# Approximate values from a learned model for materials that may not exist

compound; space group; case; functional; ionization potential (IP) [eV]
AgAl2F7 (112); Imma, No. 74; from the bulk band edges; ML-DFT-HSE06; 9.07
Al2In6S6Sb2Se5 (001); P21/m, No. 11; from the bulk band edges; ML-DFT-HSE06; 5.86
RbNaTiO3; C2/c; (010) surface, from the bulk band edges; ML-DFT-HSE06; 4.60
Hg2MgO3 (100); Imm2, No. 44; from the bulk band edges; ML-DFT-HSE06; 6.52
Ca4Hf2O12SnSr2 (001); P-1, No. 2; from the bulk band edges; ML-DFT-HSE06; 5.60
MgTe (21-30); P63mc, No. 186; from the bulk band edges; ML-DFT-r2SCAN; 6.20
CaZn(CO3)2; R-3; (0001) surface, from the bulk band edges; ML-DFT-r2SCAN; 6.89
S2Th (001); Pnma, No. 62; from the bulk band edges; ML-r2SCAN+rVV10; 5.11